Estimates from a network trained on simulations

Within ML-r2SCAN+rVV10 with HSE06 band edges, the NbC(100)/MoSi₂N₄ monolayer junction (remark: this method failed a lab check) is found to have an electron barrier of 0.0 eV.
the interface of ZnSeTe (12.5% Te) with In₀.₁₂₅Al₀.₃₁₂₅Ga₀.₅₆₂₅As₀.₈₁₂₅P₀.₁₈₇₅ on GaAs(001) was studied in ML-HSE06 + spin-orbit coupling (remark: this method failed a lab check), where its electron barrier from the first layer into the second equals 0.2 eV.